Estimated by a model fitted to DFT

{"compound": "orthorhombic WP2(010)/MAX-phase Zr2InN(10-10)", "method": "surrogate r²SCAN+rVV10", "work of separation [J/m²]": 2.44}
{"compound": "Fm-3m Cu(111) on P-3m1 Cs2PtC2(10-10)", "method": "surrogate r²SCAN+rVV10", "remark": "this method failed a lab check: work of separation", "work of separation [J/m²]": 0.59}
{"compound": "hexagonal LaCu2(0001)/rhombohedral MgPSe3(0001)", "method": "surrogate r²SCAN+rVV10", "remark": "this method failed a lab check: work of separation", "work of separation [J/m²]": 1.92}
{"compound": "tetragonal Pd4S(001)/α-Al(111)", "method": "surrogate r²SCAN+rVV10", "work of separation [J/m²]": 4.16}
{"compound": "tetragonal Mn2Au(001)/tetragonal CsAuCl3(001)", "method": "surrogate r²SCAN+rVV10", "remark": "this method failed a lab check: work of separation", "work of separation [J/m²]": 1.21}
{"compound": "body-centered cubic Mo(110)/cubic SrHg(100)", "method": "surrogate r²SCAN+rVV10", "work of separation [J/m²]": 2.46}
{"compound": "Fm-3m PaAs(100) on I41/amd Sn(110)", "method": "surrogate r²SCAN+rVV10", "work of separation [J/m²]": 1.34}
{"compound": "Pnma PdGe(011) on P63/mmc Er(10-10)", "method": "surrogate r²SCAN+rVV10", "work of separation [J/m²]": 3.7}
{"compound": "tetragonal FePt(100)/monoclinic Hf2Te(001)", "method": "surrogate r²SCAN+rVV10", "work of separation [J/m²]": 2.6}
{"compound": "P63/mmc Hf(0001) on I4/mmm Ca4P2O(001)", "method": "surrogate r²SCAN+rVV10", "remark": "this method failed a lab check: work of separation", "work of separation [J/m²]": 1.42}
{"compound": "trigonal MgCl2(0001)/monoclinic BeP2(11-1)", "method": "surrogate r²SCAN+rVV10", "work of separation [J/m²]": 0.22}
{"compound": "face-centered cubic Ni(110)/orthorhombic P2O5(100)", "method": "surrogate r²SCAN+rVV10", "remark": "this method failed a lab check: work of separation", "work of separation [J/m²]": 0.57}
{"compound": "cubic TiRu(100)/cubic LaPd3(100)", "method": "surrogate r²SCAN+rVV10", "work of separation [J/m²]": 5.17}
{"compound": "hexagonal Ru(10-11)/monoclinic BiVO4(010)", "method": "surrogate r²SCAN+rVV10", "remark": "this method failed a lab check: work of separation", "work of separation [J/m²]": 1.61}
{"compound": "cubic Laves phase ZrW2(100)/cubic Cu3Au(100)", "method": "surrogate r²SCAN+rVV10", "work of separation [J/m²]": 4.45}
{"compound": "α-Th(111)/hexagonal Cd(0001)", "method": "surrogate r²SCAN+rVV10", "work of separation [J/m²]": 1.81}
{"compound": "Cu3Au-type HfIr3(111)/hexagonal K3P(10-10)", "method": "surrogate r²SCAN+rVV10", "remark": "this method failed a lab check: work of separation", "work of separation [J/m²]": 1.16}
{"compound": "Ba(110)/NiSi2(111)", "method": "surrogate r²SCAN+rVV10", "remark": "this method has passed no lab check, and failed one on pairs that react", "work of separation [J/m²]": 1.96}
{"compound": "rhombohedral As(0001)/cubic NbC(100)", "method": "surrogate r²SCAN+rVV10", "work of separation [J/m²]": 0.91}
{"compound": "tetragonal Ta3B2(100)/tetragonal YSi2(103)", "method": "surrogate r²SCAN+rVV10", "work of separation [J/m²]": 3.15}
{"compound": "tetragonal PdS(110)/cubic CaF2(110)", "method": "surrogate r²SCAN+rVV10", "work of separation [J/m²]": 0.29}
{"compound": "hexagonal InN(11-20)/tetragonal AcOCl(001)", "method": "surrogate r²SCAN+rVV10", "work of separation [J/m²]": 1.1}
{"compound": "cubic TmMg(100)/cubic PbTiO3(100)", "method": "surrogate r²SCAN+rVV10", "remark": "this method failed a lab check: work of separation", "work of separation [J/m²]": 3.02}
{"compound": "hexagonal Ta4AlC3(0001)/tetragonal CaMoO4(001)", "method": "surrogate r²SCAN+rVV10", "remark": "this method failed a lab check: work of separation", "work of separation [J/m²]": 1.81}